{"compound": "amorphous SiMgYAlON (25.4 at.% Si, 7 at.% Mg, 4.5 at.% Y, 4.1 at.% Al, 35.4 at.% O and 23.6 at.% N)", "method": "ML-r2SCAN+rVV10", "remark": "a learned potential made the glass", "per-atom formation energy [eV per atom]": -2.30}
{"compound": "amorphous Co71Fe11B13Si5", "method": "ML-r2SCAN", "remark": "a learned potential made the glass", "per-atom formation energy [eV per atom]": 0.01}
{"compound": "amorphous zinc tungsten hafnium oxide (Zn₀.₈₄W₀.₁₁Hf₀.₀₅O₁.₂₇)", "method": "ML-r2SCAN+rVV10", "remark": "a learned potential made the glass", "per-atom formation energy [eV per atom]": -1.83}
{"compound": "amorphous Ge-S-Se (41 at.% S and 18 at.% Se, balance Ge)", "method": "ML-r2SCAN+rVV10", "remark": "a learned potential made the glass", "per-atom formation energy [eV per atom]": -0.21}
{"compound": "amorphous W-Ni-Zr (15 at.% Ni and 14 at.% Zr, balance W)", "method": "ML-r2SCAN", "remark": "a learned potential made the glass", "per-atom formation energy [eV per atom]": 0.29}
{"compound": "amorphous yttrium zirconium oxide (Zr/(Y+Zr) = 0.47)", "method": "ML-r2SCAN+rVV10", "remark": "a learned potential made the glass", "per-atom formation energy [eV per atom]": -3.77}
{"compound": "amorphous Ge27Si15Ag11Se47", "method": "ML-r2SCAN+rVV10", "remark": "a learned potential made the glass", "per-atom formation energy [eV per atom]": -0.13}
{"compound": "amorphous strontium titanium lutetium oxide (Ti/(Sr+Ti+Lu) = 0.28, Lu/(Sr+Ti+Lu) = 0.17)", "method": "ML-r2SCAN+rVV10", "remark": "a learned potential made the glass", "per-atom formation energy [eV per atom]": -3.36}
{"compound": "amorphous Si94Sb6 oxide", "method": "ML-r2SCAN+rVV10", "remark": "a learned potential made the glass", "per-atom formation energy [eV per atom]": -2.88}
{"compound": "amorphous Te-Se-Ge (17 at.% Se and 9 at.% Ge, balance Te)", "method": "ML-r2SCAN+rVV10", "remark": "a learned potential made the glass", "per-atom formation energy [eV per atom]": 0.07}
{"compound": "amorphous Al65Ni19In11Si5 oxynitride with 15% N", "method": "ML-r2SCAN+rVV10", "remark": "a learned potential made the glass", "per-atom formation energy [eV per atom]": -2.52}
{"compound": "amorphous titanium zirconium magnesium oxide (Zr/(Ti+Zr+Mg) = 0.3, Mg/(Ti+Zr+Mg) = 0.09)", "method": "ML-r2SCAN+rVV10", "remark": "a learned potential made the glass", "per-atom formation energy [eV per atom]": -3.40}
{"compound": "amorphous niobium titanium silicon oxide (Ti/(Nb+Ti+Si) = 0.37, Si/(Nb+Ti+Si) = 0.2)", "method": "ML-r2SCAN+rVV10", "remark": "a learned potential made the glass", "per-atom formation energy [eV per atom]": -3.01}
{"compound": "amorphous HfTaON (33.2 at.% Hf, 4.5 at.% Ta, 31.1 at.% O and 31.1 at.% N)", "method": "ML-r2SCAN+rVV10", "remark": "a learned potential made the glass", "per-atom formation energy [eV per atom]": -2.62}
{"compound": "amorphous Zr37La29Hf19Ti15 oxide", "method": "ML-r2SCAN+rVV10", "remark": "a learned potential made the glass", "per-atom formation energy [eV per atom]": -3.68}
{"compound": "amorphous C32Zr52Si16 at 2.629 g/cm³", "method": "ML-r2SCAN+rVV10", "remark": "a learned potential made the glass", "per-atom formation energy [eV per atom]": -0.39}
{"compound": "amorphous Nb76Ni24 oxide", "method": "ML-r2SCAN+rVV10", "remark": "a learned potential made the glass", "per-atom formation energy [eV per atom]": -2.68}
{"compound": "amorphous Si77B9Ti14", "method": "ML-r2SCAN", "remark": "a learned potential made the glass", "per-atom formation energy [eV per atom]": 0.13}
{"compound": "amorphous Si₀.₈₂₅C₀.₁₇₅:H (37 at.% H, ρ = 2.045 g/cm³)", "method": "ML-r2SCAN+rVV10", "remark": "a learned potential made the glass", "per-atom formation energy [eV per atom]": 0.15}
{"compound": "amorphous B58Ca32Bi10 oxynitride with 32% N", "method": "ML-r2SCAN+rVV10", "remark": "a learned potential made the glass", "per-atom formation energy [eV per atom]": -2.15}
{"compound": "amorphous aluminum tellurium oxide (Te/(Al+Te) = 0.37)", "method": "ML-r2SCAN+rVV10", "remark": "a learned potential made the glass", "per-atom formation energy [eV per atom]": -2.33}
{"compound": "amorphous La49Ti51", "method": "ML-r2SCAN", "remark": "a learned potential made the glass", "per-atom formation energy [eV per atom]": 0.22}
{"compound": "amorphous P77Ba14Co9 oxide", "method": "ML-r2SCAN+rVV10", "remark": "a learned potential made the glass", "per-atom formation energy [eV per atom]": -2.47}
{"compound": "amorphous Si49Ir35Al16 oxide", "method": "ML-r2SCAN+rVV10", "remark": "a learned potential made the glass", "per-atom formation energy [eV per atom]": -2.54}
{"compound": "amorphous Ga-Se-Ge-Te (25 at.% Se, 24 at.% Ge and 14 at.% Te, balance Ga)", "method": "ML-r2SCAN+rVV10", "remark": "a learned potential made the glass", "per-atom formation energy [eV per atom]": -0.25}
{"compound": "amorphous Si-Se-As (39 at.% Se and 21 at.% As, balance Si)", "method": "ML-r2SCAN+rVV10", "remark": "a learned potential made the glass", "per-atom formation energy [eV per atom]": -0.17}
{"compound": "amorphous B38H21N41 at 2.489 g/cm³", "method": "ML-r2SCAN+rVV10", "remark": "a learned potential made the glass", "per-atom formation energy [eV per atom]": -0.71}
{"compound": "amorphous Fe-Nb-P (4 at.% Nb and 3 at.% P, balance Fe)", "method": "ML-r2SCAN", "remark": "a learned potential made the glass", "per-atom formation energy [eV per atom]": 0.09}
{"compound": "amorphous tin hafnium germanium oxide (Sn₀.₆₃Hf₀.₂₆Ge₀.₁₁O₂)", "method": "ML-r2SCAN+rVV10", "remark": "a learned potential made the glass", "per-atom formation energy [eV per atom]": -2.23}
{"compound": "amorphous As-S-Pb (36 at.% S and 14 at.% Pb, balance As)", "method": "ML-r2SCAN+rVV10", "remark": "a learned potential made the glass", "per-atom formation energy [eV per atom]": -0.08}
{"compound": "amorphous As13Te58Se29", "method": "ML-r2SCAN+rVV10", "remark": "a learned potential made the glass", "per-atom formation energy [eV per atom]": 0.09}
{"compound": "amorphous Ta85Ag9Sr6 oxide", "method": "ML-r2SCAN+rVV10", "remark": "a learned potential made the glass", "per-atom formation energy [eV per atom]": -2.97}